These calculated values have been blurred a little, so none is exact.

The approximate PBE0 prediction for the binding energy (positive if they attract) (B_N(0) + H_i(+1) → B_N–H_i(+1)) of a complex of a B-on-N antisite and H in an interstitial position (B_{N}–H_{i}) in h-BN is about 0.2 eV.
When a complex of substitutional Mg on the Si site and substitutional N on the O site (Mg_{Si}–N_{O}) in alpha-quartz SiO2 (P3221, no. 154) (remark: Mg_Si–N_O(-3) may not be converged; Mg_Si–N_O can rearrange into a lower defect) is treated with approximate PBE0, the binding energy (positive if they attract) (Mg_Si(-2) + N_O(-1) → Mg_Si–N_O(-3)) is about -1.97 eV.
For a complex of substitutional F on the O site and substitutional Ge on the Zr site (F_{O}–Ge_{Zr}) in m-ZrO2, approximate r2SCAN gives the lowest energy found relative to the nearest pair (charge +1, 4.81 Å apart) as about 0.2 eV.
Next is a complex of substitutional F on the O site and substitutional Hf on the Ge site (F_{O}–Hf_{Ge}) in α-quartz GeO2 (P3121, no. 152) (remark: F_O–Hf_Ge(-1) has rearranged away from the named sites), where approximate HSE06 puts the metastable transition level above valence band (0/-1) at 3.71 eV.
With approximate r2SCAN, the migration barrier (along [0 0 1]) for Ti hopping between interstitial positions in zircon-type HfSiO4 (I41/amd, no. 141, q=+2, unpaired electrons: 2) is 0.13 eV.
We report the approximate r2SCAN with HSE06 band edges hole barrier for Zr3Mg on amorphous ZrO2 (remark: a learned potential made the glass; doubtful) as about 4.4 eV.
For reference, the approximate r2SCAN free energy of segregation to grain boundaries for the W(Ti) alloy at 800 K is about -0.04 eV.
Approximate PBE0 transition level above valence band (+2/+1) for C on O's site next to Hf on Si's site in alpha-quartz SiO2 (P3221) (remark: C_O–Hf_Si(+2) may not be converged; C_O–Hf_Si(+1) may not be converged; the host may rearrange around C_O–Hf_Si(+1); the host may rearrange around C_O–Hf_Si(+2)): 2.57 eV.
Going by approximate r2SCAN, the migration barrier (in all three dimensions) for vacancy-assisted diffusion of substitutional Al on Co sites in fluorite-type CoSi2 (Fm-3m, no. 225) should be about 3.1 eV.
Applied to N on O's site next to N on O's site in cubic Y2O3 (Ia-3), approximate r2SCAN gives the lowest energy found relative to the nearest pair (charge -2, 4.55 Å apart) as about -0.1 eV.
In the case of a NbRh3 (110)/trigonal Si3N4 (10-10) Schottky contact (remark: this method failed a lab check: a barrier's change between two metals on one substrate), the hole barrier from approximate r2SCAN+rVV10 with HSE06 band edges is about 2.66 eV.
